Estimates for ideal, clean interfaces

Formula	Theory	Ideal work of separation [J m⁻²]
Im-3m Na (110)/Fd-3m Ti2C (111)	ML-predicted r²SCAN+rVV10	1.34
Fm-3m ScSe (100)/Pbcn W2C (010)	ML-predicted r²SCAN+rVV10	2.46
Fm-3m Rb2TeCl6 (111)/P42/nmc ZrO2 (101)	ML-predicted r²SCAN+rVV10	0.45
Fm-3m Al (100)/Fd-3m LaPt2 (111)	ML-predicted r²SCAN+rVV10	2.86